Surrogate-model predictions

compound	symmetry	system	functional	result
monoclinic HfO2	-	tungsten on the hafnium site next to interstitial potassium	ML-estimated HSE06	binding energy (positive if they attract) (W_Hf(-1) + K_i(-1) → W_Hf–K_i(-2)) 1.29 eV
diamond cubic Si	-	nearest-neighbour configuration of a single Si vacancy and Mg occupying one Si site	ML-HSE06	energy gain upon Mg_Si(-2) + v_Si(0) → Mg_Si–v_Si(-2) 2.14 eV
sapphire (Al2O3)	-	nearest-neighbour pair of F on the O sublattice and one B atom in place of a host Al atom	estimated HSE06	defect-pair binding energy for B_Al(-2) + F_O(-1) → B_Al–F_O(-3) 1.8 eV
4H-SiC	-	As_Si-Li_i pair	estimated HSE06	energy lowering upon pairing, As_Si(+1) + Li_i(-1) → As_Si–Li_i(0) 0.98 eV
wurtzite GaN	P63mc	1NN complex of one C atom in place of a host N atom with a single Cl atom replacing N	ML-predicted HSE06	binding energy of the neutral pair 3.11 eV